Surrogate-model predictions

We ran estimated r²SCAN+rVV10 on P-6m2 LiPd(0001) on Fm-3m GdSb(100) and found that its work of separation is 2.35 J m-2. When a film of Ir (111) on CoSi₂ (110) is calculated with estimated r²SCAN+rVV10 (remark: this method has passed no lab check, and failed one on pairs that react), the work of separation is 4.49 J m-2. When Pm-3m TbHg(110) on P6/mmm AlB2(10-11) is calculated with estimated r²SCAN+rVV10, the work of separation is 2.37 J m-2. When Mo₂N (100) (I4₁/amd)/AuZn (111) (Pm-3m) is calculated with estimated r²SCAN+rVV10, the work of separation is 2.68 J m-2.